Estimated by a model fitted to DFT

| Crystal | Method | Remark | Work of separation [J/m²] |
|---|---|---|---|
| BaNbO3(100)/TiPtGe(110) junction | estimated r²SCAN+rVV10 | this method failed a lab check: work of separation | 2.11 |
| MgSe(100)/BiOF(001) junction | estimated r²SCAN+rVV10 | - | 1.13 |
| Fm-3m LaMg3(111) on P63/mmc AlTi4N3(0001) | estimated r²SCAN+rVV10 | - | 2.62 |
| ScPt(111)/β-W(111) junction | estimated r²SCAN+rVV10 | - | 4.09 |